Machine-learning estimates, not calculations

hexagonal SrAgP(10$\bar{1}$2) on a hexagonal lanthanum fluoride selenide (10$\bar{1}$2) substrate / ML-estimated r2SCAN+rVV10 / work of separation 1.58 J/m²
Pm-3n Cr3Si(111) on Fd-3m LaRu2(111) / ML-estimated r2SCAN+rVV10 / work of separation 3.57 J/m²
Pm-3m PrHg(111) on Fm-3m Al(110) / ML-estimated r2SCAN+rVV10 / work of separation 2.06 J/m²
tetragonal MgAs$_4$(101) on an orthorhombic calcium titanate (010) substrate / ML-estimated r2SCAN+rVV10 / work of separation 0.76 J/m²
titanium aluminide (101) on a TaN-terminated ε-TaN-structured tantalum nitride (11$\bar{2}$1) substrate / ML-estimated r2SCAN+rVV10 (remark: this method has passed no lab check, and failed one on pairs that react) / work of separation 3.24 J/m²
B2 YAg(111) on a fluorite-type nickel disilicide (111) substrate / ML-estimated r2SCAN+rVV10 / work of separation 2.54 J/m²
tetragonal manganese aluminum (001) on a skutterudite iridium triarsenide (100) substrate / ML-estimated r2SCAN+rVV10 (remark: this method failed a lab check: work of separation) / work of separation 2.92 J/m²
tetragonal Pd$_4$Se(100) on an orthorhombic yttrium orthoferrite (001) substrate / ML-estimated r2SCAN+rVV10 (remark: this method failed a lab check: work of separation) / work of separation 1.88 J/m²
AlB2-type ThNi$_2$(10$\bar{1}$0) on a β-ZrMo$_2$O$_8$(001) substrate / ML-estimated r2SCAN+rVV10 (remark: this method failed a lab check: work of separation) / work of separation 2.81 J/m²
F-43m InP(100) on R3m GeTe(11-20) / ML-estimated r2SCAN+rVV10 / work of separation 0.84 J/m²
P6/mmm NbAu2(11-20) on P63/mcm Hf5Ge3(0001) / ML-estimated r2SCAN+rVV10 / work of separation 3.51 J/m²
calcium(111) on a hafnium nitride (110) substrate / ML-estimated r2SCAN+rVV10 (remark: this method has passed no lab check, and failed one on pairs that react) / work of separation 2.66 J/m²
Td-WTe$_2$(001) on a cubic germanium(111) substrate / ML-estimated r2SCAN+rVV10 (remark: this method failed a lab check: work of separation) / work of separation 0.54 J/m²
cubic Pd$_3$Sn(110) on an orthorhombic HfGeTe$_4$(010) substrate / ML-estimated r2SCAN+rVV10 (remark: this method failed a lab check: work of separation) / work of separation 1.51 J/m²
tetragonal digallium pentatelluride (100) on a scheelite-type SrZnF$_4$(112) substrate / ML-estimated r2SCAN+rVV10 / work of separation 0.36 J/m²
hexagonal magnesium(10$\bar{1}$1) on a hexagonal ruthenium(0001) substrate / ML-estimated r2SCAN+rVV10 / work of separation 2.98 J/m²